Compound  Space group  Functional  m*_DOS,h [m_e]
Sr₂LaFe₃O₈  Pmc2₁, orthorhombic  ML-r2SCAN+U  2.11
Hf₃OS₅  Cm, monoclinic  ML-r2SCAN+rVV10  1.61
Mg₂SnSe₄  Cmmm, orthorhombic  ML-r2SCAN+rVV10  2.23
AuYF₆  I4/mmm, tetragonal  ML-DFT-r2SCAN  9.5